Estimates for ideal, clean interfaces

crystal & functional & remark & result \\
\hline
YB4(110) (P4/mbm) deposited on YPt3(100) (Pm-3m) & estimated r²SCAN+rVV10 & - & ideal work of separation (W_sep) 4.13 J/m^2 \\
Tl(0001) bonded to Sn-terminated CaSnO3(010) & estimated r²SCAN+rVV10 & this method failed a lab check: a work of adhesion's change between two substrates & separation work 0.91 J/m^2 \\
P42/mnm Ti2N(111) on Fm-3m Co2MnGa(110) & estimated r²SCAN+rVV10 & - & ideal work of separation (W_sep) 3.96 J/m^2 \\
NiAl(111) (Pm-3m) deposited on SrY2O4(100) (Pnma) & estimated r²SCAN+rVV10 & this method failed a lab check: work of separation & ideal work of separation (W_sep) 1.19 J/m^2 \\
R32 Ni3S2(10-11) on Fm-3m PbS(110) & estimated r²SCAN+rVV10 & this method failed a lab check: work of separation & ideal work of separation (W_sep) 1.04 J/m^2 \\
Ba2HfS4(001) (I4/mmm) deposited on BeSe(100) (F-43m) & estimated r²SCAN+rVV10 & - & ideal work of separation (W_sep) 1.34 J/m^2 \\
VIr3(111) (Pm-3m) deposited on Ta2O5(110) (C2/c) & estimated r²SCAN+rVV10 & this method failed a lab check: work of separation & ideal work of separation (W_sep) 1.51 J/m^2 \\
NaYS2(10-11) (R-3m) deposited on Th3N4(0001) (R-3m) & estimated r²SCAN+rVV10 & - & ideal work of separation (W_sep) 0.84 J/m^2 \\
Pb(001) on C-ended WC(0001) (tungsten carbide structure) & estimated r²SCAN+rVV10 & this method has passed no lab check, and failed one on pairs that react & separation work 2.15 J/m^2 \\
Cmmm Ta5B6(010) on Fm-3m Rh2P(110) & estimated r²SCAN+rVV10 & - & ideal work of separation (W_sep) 4.46 J/m^2 \\
I4/m Ti4O5(100) on P-6m2 MoP(0001) & estimated r²SCAN+rVV10 & - & ideal work of separation (W_sep) 3.53 J/m^2 \\
Pm-3m ScPt3(100) on Pnma FeB(210) & estimated r²SCAN+rVV10 & - & ideal work of separation (W_sep) 4.1 J/m^2 \\
P42/mnm MoO2(001) on P41212 Ti5Si4(001) & estimated r²SCAN+rVV10 & - & ideal work of separation (W_sep) 3.7 J/m^2 \\
YSi2(103) (I4_1/amd) deposited on MnIr(110) (P4/mmm) & estimated r²SCAN+rVV10 & - & ideal work of separation (W_sep) 3.83 J/m^2 \\
Cu(110) (Fm-3m) deposited on FeGa3(101) (P4_2/mnm) & estimated r²SCAN+rVV10 & this method failed a lab check: work of separation & ideal work of separation (W_sep) 3.17 J/m^2 \\
Zn(0001) on Al-ended V2AlC(0001) (211 MAX structure) & estimated r²SCAN+rVV10 & this method has passed no lab check, and failed one on pairs that react & separation work 1.7 J/m^2 \\
GdScO3(110) (Pnma) deposited on Ba2MgWO6(111) (Fm-3m) & estimated r²SCAN+rVV10 & - & ideal work of separation (W_sep) 1.74 J/m^2 \\
Bi4Se3(0001) (R-3m) deposited on TlInS2(10-10) (P6_3/mmc) & estimated r²SCAN+rVV10 & this method failed a lab check: work of separation & ideal work of separation (W_sep) 0.3 J/m^2 \\
YSi2(10-10) (P6/mmm) deposited on ZrRu(111) (Pm-3m) & estimated r²SCAN+rVV10 & - & ideal work of separation (W_sep) 4.62 J/m^2 \\
Ti2N(110) (P4_2/mnm) deposited on MoP(10-11) (P-6m2) & estimated r²SCAN+rVV10 & - & ideal work of separation (W_sep) 4.44 J/m^2 \\
LaSF(101) (P4/nmm) deposited on Ga2Te5(101) (I4/m) & estimated r²SCAN+rVV10 & - & ideal work of separation (W_sep) 0.54 J/m^2 \\
R-3m Sb(0001) on Pc Ag2ZnSiS4(010) & estimated r²SCAN+rVV10 & this method failed a lab check: work of separation & ideal work of separation (W_sep) 0.35 J/m^2 \\
BaMoO3(100) (Pm-3m) deposited on BaTiO3(100) (P4mm) & estimated r²SCAN+rVV10 & this method failed a lab check: work of separation & ideal work of separation (W_sep) 2.95 J/m^2 \\
V3Ge(111) (Pm-3n) deposited on PtTe2(0001) (P-3m1) & estimated r²SCAN+rVV10 & - & ideal work of separation (W_sep) 2.64 J/m^2 \\